Calculated results with some random noise added

At the approximate HSE06 level, Hf at the Zr position neighboring a native O interstitial in monoclinic zirconium dioxide shows a transition level ε(0/2−) measured from the VBM of 2.13 eV.